Estimates, from a fitted model

For each compound: ML-estimated mean atomic volume [Å³ per atom]; ML-estimated compression modulus [gigapascals]
CdH8C2Se2N6: 12.21, 14.7
Sc2Co2BO5F3: 11.21, 125
ZnH2TeO5: 10.02, 78
GdNiSi: 17.68, 107
DyPdPt: 18.24, 153
CaCd2In (space group Fm-3m): 24.0, 47.8
NaSm2AlO5: 12.63, 128
MgH2Pb2I3O2 (space group I41/acd): 23.1, 22.4
Ho2AlGa2: 21.4, 79
Sr2Co3H13O13: 8.64, 56
Ga2S3H6O12: 10.40, 32.3
RbBaScGe3O9: 15.45, 79
TlCuSbSe3 (space group P21/c): 25.9, 27.7
YErPH5O7: 10.24, 81
Ba10Cu5Sb10O29: 17.52, 57
Cs5MgC5OF6: 21.0, 23.9
Rb2TiO3: 18.71, 47.4
Rb2SnS3: 32.1, 17.9
Ta4.7Ti0.3Nb3: 18.15, 188
Sr6Y2Ti4O17: 13.22, 141
CsFeC3N3: 17.51, 36.9
K3Li3Ce2S3O16: 13.81, 51
Sr17Yb16Zn8Pt4O57: 13.32, 135
PbSe0.91S0.09: 28.5, 52
Pr2B2TeO9: 12.23, 130
Dy2WO6 (space group C2/c): 12.59, 157
Ca2VS4: 23.2, 47.1
Ba2MgS5: 25.8, 41.1
SbSe2Pb2AuB3: 20.5, 54
HfEu2NiO6: 12.15, 167
Ce9C3N5: 18.08, 109
Sr2FeCoCu2O7: 12.39, 114